| Compound | Space group | Method | mh* [m0] |
|---|---|---|---|
| Rb3Y2ScS6 | C2/m, no. 12 | ML-r2SCAN+rVV10 | 0.89 |
| CsPbVSe4 | P21/m, no. 11 | ML-r2SCAN+rVV10 | 1.37 |
| Cs3Y2NpS6 | C2/m | ML-r2SCAN+rVV10 | 9.1 |
| Y2Cr3O12 (yttrium chromate(VI)) | Fddd, no. 70 | ML-DFT-r2SCAN | 8.8 |
| K6Zn7Sb3As3P2 | P-1, no. 2 | ML-r2SCAN+rVV10 | 0.59 |
| B2P2O7F2 | P-3, no. 147 | ML-DFT-r2SCAN | 6.9 |
| ZnSrCrF6 | P312, no. 149 | ML-DFT-r2SCAN | 30.3 |
| TlNbOBr4 | Pbca, no. 61 | ML-r2SCAN+rVV10 | 1.28 |